Ca2CrTlO3S (P3m1); ML-r2SCAN and PBEsol+U; total (electronic + ionic) dielectric constant 17.7
V3Rh on top of CdZnTe2(001); ML-r2SCAN with HSE06 band edges (remark: this method failed a lab check); Schottky barrier Φn 0.90 eV
TaW2C (P4/nmm), (111) face; ML-r²SCAN; work function Φ 4.44 eV
Si0.58Ti0.42O2 glass; ML-r2SCAN+rVV10 (remark: a learned potential made the glass); mass per unit volume 2.73 g cm⁻³